The following values are all machine-learning estimates of the named functional's results, rather than calculations or measurements. Some random noise has been added.

Q: What is the ML-estimated r²SCAN+rVV10 relaxed adhesion energy (work per area to split the interface, minimized over which surface keeps the impurity) for a layer of Co(0001) on a substrate of PdCoO$_2$(01$\bar{1}$2) with carbon at 0.23 monolayer coverage sandwiched between them (remark: this method has passed no lab check, and failed one on pairs that react)? A: 2.1 J/m2.
What does ML-estimated r²SCAN give for the relaxed work of adhesion of Mo(110) deposited over 2.2e14 atoms/cm² of nitrogen on LaScO$_3$(100) (remark: not checked against measurements)? 1.6 J/m2.
ML-estimated r²SCAN puts the work of separation (relaxed separated slabs minus the joined interface, per unit area, with the impurity on its preferred side) for the NiAl(110)/Y-terminated YB$_2$(0001) stack with sulfur at 0.62 monolayer coverage between the layers (remark: not checked against measurements) at 1.89 J/m2.
In the case of an interface holding 5.3 atoms/nm² of boron between Sn(100) and C49-type TiSi$_2$(010) (remark: this method has passed no lab check, and failed one on pairs that react), the work of separation (relaxed separated slabs minus the joined interface, per unit area, with the impurity on its preferred side) from ML-estimated r²SCAN+rVV10 is 1.4 J/m2.
With the ML-estimated r²SCAN functional, the relaxed separation work (lower of the values for leaving the impurity on the film or on the substrate) for an interface holding 1/4 ML of oxygen between Pd(001) and PtCoO$_2$(11$\bar{2}$0) (remark: not checked against measurements) works out to 1.9 J/m2.
Based on ML-estimated r²SCAN+rVV10, the interfacial work of separation for Pd(001) on RuO$_2$(110) with 11.2 atoms of hydrogen per square nanometre trapped beneath the film (remark: this method has passed no lab check, and failed one on pairs that react) is estimated at 1.3 J/m2.
Q: What is the ML-estimated r²SCAN+rVV10 relaxed work of adhesion for a film of Rh(111) on PdCoO$_2$(01$\bar{1}$2) with boron at a coverage of 0.67 ML at the interface (remark: this method has passed no lab check, and failed one on pairs that react)? A: about 3.00 J/m2.
In ML-estimated r²SCAN+rVV10, the work of adhesion (energy per area to part the interface into relaxed surfaces, leaving the impurity where the energy is lower) associated with the interface between Sn(100) and 4H-type SiC(11$\bar{2}$0) containing 8.4 sulfur atoms per square nanometre (remark: this method failed its lab check) is about 1.1 J/m2.
What does ML-estimated r²SCAN give for the relaxed work of adhesion of Cu(111)/YF$_3$(010) with 1.3e15 fluorine atoms per square centimetre between film and substrate (remark: not checked against measurements)? about 0.0 J/m2.
Next is Rh(001)/baddeleyite-type HfO$_2$($\bar{1}$11) with 1/2 ML of fluorine between film and substrate (remark: this method failed a lab check: a work of adhesion's change between two substrates), where ML-estimated r²SCAN+rVV10 puts the interfacial work of separation at about 1.9 J/m2.
Turning to a layer of La(001) on a substrate of Hf-terminated SrHfO$_3$(101) with a sheet density of 5.3e14 carbon atoms per cm² sandwiched between them (remark: not checked against measurements), the ML-estimated r²SCAN relaxed interfacial work of separation amounts to about 1.5 J/m2.
With exchange and correlation described by ML-estimated r²SCAN, the relaxed film-substrate work of separation for Mo-terminated MoB$_2$(0001) coated with Bi(0001), with 1 ML of fluorine at the boundary (remark: not checked against measurements) is 0.4 J/m2.
The relaxed work of separation (cost per unit area of detaching the film, with the impurity on the more favourable face) that ML-estimated r²SCAN assigns to Sr(001) on LaScO$_3$(100) with 13.1 titanium atoms per square nanometre between them (remark: not checked against measurements) is about 1.37 J/m2.
